Rough figures, taken from calculations and perturbed at random.

Approximate r²SCAN+rVV10 with HSE06 band edges | a MoₓW₁₋ₓS₂ (x = 0.75)/MoS₂ heterobilayer (remark: this method failed a lab check: barrier for holes) | valence band lineup (MoS₂ measured from Mo₀.₇₅W₀.₂₅S₂) | about -0.2 eV
The approximate r²SCAN+rVV10 with HSE06 band edges functional places the valence band lineup (phosphorene measured from MoTe₂) for a MoTe₂/phosphorene heterobilayer (remark: this method failed a lab check: barrier for holes) at about 0.15 eV.
We report the approximate r²SCAN+rVV10 with HSE06 band edges valence band lineup (InSe measured from In₂Se₃-oct) for In2Se3-oct on InSe (remark: this method failed a lab check: barrier for holes) as about -0.1 eV.
The approximate r²SCAN+rVV10 with HSE06 band edges functional places the valence band lineup (GaSe measured from In₂Se₃-oct) for an In2Se3-oct/GaSe heterobilayer (remark: this method failed a lab check: barrier for holes) at about 0.02 eV.
For the valence band lineup (Mo₀.₂₅W₀.₇₅Se₂ measured from WSi₂N₄) of a WSi₂N₄/MoₓW₁₋ₓSe₂ (x = 0.25) heterobilayer (remark: this method failed a lab check: barrier for holes), approximate r²SCAN+rVV10 with HSE06 band edges yields about 0.34 eV.
For the valence band lineup (PtTe₂ measured from Mo₀.₅W₀.₅Te₂) for a MoₓW₁₋ₓTe₂ (x = 0.5)/PtTe₂ heterobilayer (remark: this method failed a lab check: barrier for holes), the approximate r²SCAN+rVV10 with HSE06 band edges value is about 0.24 eV.
The predicted valence band lineup (InSe measured from HfSSe) for a HfSSe/InSe heterobilayer (remark: this method failed a lab check: barrier for holes), using approximate r²SCAN+rVV10 with HSE06 band edges, is about 0.32 eV.
Approximate r²SCAN+rVV10 with HSE06 band edges | a PtS₂/MoO₃ heterobilayer (remark: unreliable, as it has next to no gap; this method failed a lab check: barrier for holes) | valence band lineup (MoO₃ measured from PtS₂) | -2.56 eV
Our approximate r²SCAN+rVV10 with HSE06 band edges estimate of the valence band lineup (ZrSeS measured from Mo₀.₅W₀.₅S₂) for a MoₓW₁₋ₓS₂ (x = 0.5)/ZrSeS heterobilayer (remark: this method failed a lab check: barrier for holes) is -0.60 eV.
For an In2Se3-tet/WSe₂ heterobilayer (remark: this method failed a lab check: barrier for holes), the valence band lineup (WSe₂ measured from In₂Se₃-tet) at the approximate r²SCAN+rVV10 with HSE06 band edges level of theory is 0.29 eV.
Estimated valence band lineup (ZrSeS measured from WTeSe) for a WTeSe/ZrSeS heterobilayer (remark: this method failed a lab check: barrier for holes) (approximate r²SCAN+rVV10 with HSE06 band edges): -1.36 eV.
Note on a SnSe₂/TeO₂ heterobilayer (remark: this method failed a lab check: barrier for holes): valence band lineup (TeO₂ measured from SnSe₂) with approximate r²SCAN+rVV10 with HSE06 band edges is about -0.3 eV.
Here the valence band lineup (ZrSeS measured from WTeSe) for a WTeSe/ZrSeS heterobilayer (remark: this method failed a lab check: barrier for holes) is given by approximate r²SCAN+rVV10 with HSE06 band edges as -0.7 eV.
In approximate r²SCAN+rVV10 with HSE06 band edges, the valence band lineup (Bi₂Se₃ measured from SnSb₂Te₄) associated with SnSb2Te4 on Bi2Se3 (remark: unreliable, as it has next to no gap; this method failed a lab check: barrier for holes) is about -0.51 eV.
The valence band lineup (WSe₂ measured from WSSe) for a WSSe/WSe₂ heterobilayer (remark: this method failed a lab check: barrier for holes), according to approximate r²SCAN+rVV10 with HSE06 band edges, is about -0.4 eV.
